Rough figures, taken from calculations and perturbed at random.

In the approximate r2SCAN description of lanthanum diffusing interstitially in GaP (gallium phosphide) (F-43m, cubic, zinc-blende, q=+3), the migration barrier (in all three dimensions) is about 1.2 eV.
The electron barrier obtained with approximate r2SCAN with HSE06 band edges for a BePd/4H-SiC(000-1) stack (remark: this method failed its lab check) is about 1.10 eV.
For the Ge(Al)-La(Al) associate in alpha-aluminum oxide (R-3c, rhombohedral) (remark: some electrons of Ge_Al–La_Al(-3) may be the host's own), the transition level above valence band (-1/-3) expected from approximate HSE06 is about 7.7 eV.
For reference, the approximate r2SCAN+rVV10 with HSE06 band edges electron barrier from the lower sheet into the upper for a LaOCl/WSe2 heterobilayer is about 1.27 eV.
With approximate HSE06, the binding energy (positive if they attract) (Mn_Ga(0) + Si_Ga(+1) → Mn_Ga–Si_Ga(+1)) for the Mn(Ga)-Si(Ga) associate in hexagonal gallium nitride is about 0.22 eV.
Q: What is the approximate r2SCAN+rVV10 unrelaxed work of separation for 1L-BiOI in contact with Ni(111)? A: about 0.54 J/m².
For Mg incorporated on Ga or In sites at the In0.25Ga0.75N/GaN(0001) heterojunction interface (incorporated dose: 2.85x10^14 at/cm2), the segregation energy (from the interior of GaN) at the approximate r2SCAN level of theory is -0.10 eV.
